| crystal | space group | system | method | cutoff frequency for 50% of the phonon heat transport [cm⁻¹] |
|---|---|---|---|---|
| NaCaIrH6 | F-43m | 300 K | ML-r2SCAN | 69 |
| Bi6SeO12 | R-3 | 300 K | ML-r2SCAN | 36 |
| Zn3Ga5SnP3O6 | P21/m | 300 K | ML-r²SCAN+rVV10 | 43 |
| La2ThSe5 | Pnma | 300 K | ML-r2SCAN | 36 |
| ordered In0.8Al0.2Sb | R3m | 300 K | ML-r²SCAN+rVV10 | 30 |
| CaLa2In2Ge2S10 | Cmc21 | 300 K | ML-r2SCAN | 32 |
| FrCsCo2F6 | P-42m | 300 K | ML-r²SCAN+U | 42 |
| SnSb2Se3S3 | R3 | 300 K | ML-r²SCAN+rVV10 | 32 |
| La2Hg2O5 | P21/c | 300 K | ML-r2SCAN | 35 |
| Mg3Ta2O8 | C2/c | 300 K | ML-r2SCAN | 47 |
| CaMnB2O6 | Cc | 300 K | ML-r2SCAN | 93 |
| Sc3FeGaS7 | P63 | 300 K | ML-r2SCAN | 45 |
| ZnF2 | P42/mnm | 300 K | ML-r²SCAN+U | 85 |
| MgBaS2 | P3m1 | at 300 K | ML-r2SCAN | 49 |
| DySBr | Pmmn | 300 K | ML-r²SCAN+rVV10 | 50 |
| Mg2ZnCoSe2S2 | Fmm2 | 300 K | ML-r2SCAN | 44 |
| SrCa2P2 | P-3m1 | 300 K | ML-r²SCAN+rVV10 | 55 |
| SrTiSeO6 | P312 | at 300 K | ML-r2SCAN | 72 |
| Na2SnO3 | C2/c | 300 K | ML-r2SCAN | 74 |
| RbTlS2 | I4/mcm | 300 K | ML-r²SCAN+rVV10 | 35 |
| BaAg2SnSeS3 | P1 | 300 K | ML-r²SCAN+rVV10 | 24 |
| Cu2CdSiTe2O2 | C2 | at 300 K | ML-r²SCAN+rVV10 | 31 |
| pyrochlore Gd2Pt2O7 | - | 300 K | ML-r2SCAN | 55 |
| PrTi6Fe4Ir3O20 | Cc | 300 K | ML-r²SCAN+U | 52 |
| Ba3VS5 | Pnma | 300 K | ML-r²SCAN+rVV10 | 32 |
| PdPtTeO6 | C2/c | at 300 K | ML-r2SCAN | 70 |
| Zn15PdTe15 | Pmm2 | 300 K | ML-r2SCAN | 31 |
| Sb3VS5 | Pnma | at 300 K | ML-r²SCAN+rVV10 | 36 |
| KNbO2F2 | P21/m | 300 K | ML-r2SCAN | 94 |
| Ba2Hf3S8 | C2/m | 300 K | ML-r²SCAN+rVV10 | 30 |
| Rb3Ag3P2 | R-3m | 300 K | ML-r²SCAN+rVV10 | 31 |
| Be2HfF8 | P4/nnc | 300 K | ML-r2SCAN | 54 |